Within ML-r2SCAN+rVV10, TaN(10-10) (P-6m2) on Rh(100) (remark: this method failed a lab check) is found to have a work of separation of 3.29 J/m².
P42/mnm RuO2(100) on I4/mcm Ir3Si(110) was studied in ML-r2SCAN+rVV10 (remark: this method failed a lab check), where its work of separation equals 2.80 J/m².
LaCd(110) on Ba2ZnN2(001) was studied in ML-r2SCAN+rVV10 (remark: this method failed a lab check), where its work of separation equals 1.11 J/m².
P63/mmc PdTe(10-10) on Cmcm SnSe(010) was studied in ML-r2SCAN+rVV10 (remark: this method failed a lab check), where its work of separation equals 0.45 J/m².
ZnTe(110) on TiC(100) was studied in ML-r2SCAN+rVV10 (remark: this method failed a lab check), where its work of separation equals 0.64 J/m².
Within ML-r2SCAN+rVV10, MoP(10-10) on SrHfO3(010), coincidence cell 3 (remark: this method failed a lab check) is found to have a work of separation of 1.12 J/m².
Within ML-r2SCAN+rVV10, TiN(100) on Zn2PN3(100) (remark: this method failed a lab check) is found to have a work of separation of 1.40 J/m².
I4/mmm TiAl3(001) on Pnma BaCu2S2(100) was studied in ML-r2SCAN+rVV10 (remark: this method failed a lab check), where its work of separation equals 2.64 J/m².